Estimates, from a fitted model

Columns: ML-estimated c-axis lattice constant [angstroms]; ML-estimated enthalpy of formation from the elements [eV/atom]; ML-estimated mean atomic volume [Å³]; ML-estimated linear thermal expansion coefficient [10⁻⁶/K]; ML-estimated Debye temperature [kelvins]
LaTaVO (space group P4/nmm): 9.1, -1.40, 17.54, 8.3, 260
GePd₂ (space group P3̄m1): 3.30, -0.55, 14.68, 16.9, 250
SrMgPd (space group P6̄2m): 6.5, -0.52, 24.9, 19.5, 220
Ti0.852Nb0.238Al0.819In0.091 (space group P4/mmm): 7.8, -0.38, 16.87, 10.3, 480
Mn₃Cu₉P₇Se₂ (space group P6̄): 4.81, -0.30, 14.70, 16.9, 290
CdV1.67Nb0.33O6 (space group P42/mnm): 6.4, -2.23, 12.46, 7.5, 400
Pd₅Sn₂Tb (space group I4/mmm): 9.4, -0.81, 17.67, 14.3, 230
Li3BaMnN3 (space group R-3): 10.8, -0.70, 12.65, 16.4, 430
TaCrAl (space group P6₃/mmc): 8.2, -0.23, 14.76, 8.7, 400
LaCo0.52Ni0.48O3 (space group R-3c): 13.6, -2.57, 11.40, 12.9, 390
RbSbBr₃ (space group P6₃cm): 12.6, -1.17, 37.3, 34.0, 130
TlCrO₂ (space group R3m): 18.7, -1.71, 13.19, 9.9, 320
MnNbAl (space group P6₃/mmc): 7.1, -0.32, 14.86, 10.6, 480
Cu₂GeN₂ (space group P4₂/mbc): 7.4, 0.09, 11.96, 9.5, 390
Na7B13 (space group R-3m): 11.2, -0.06, 12.19, 19.0, 720
Be₄MnPSi₂ (space group I4/mcm): 8.0, -0.25, 10.82, 10.2, 780